Surrogate-model predictions

ML-r2SCAN run on HfO2 (space group P21/c), Fe migration by the interstitial mechanism, monoclinic, charge +3 finished: rate-limiting migration barrier = 3.33 eV